The (110) surface of SrGa4SnO5 (Pnma) was studied in ML-r²SCAN, where its energy of oxygen adsorption with the regularized-restored SCAN (r²SCAN) functional equals 0.27 eV.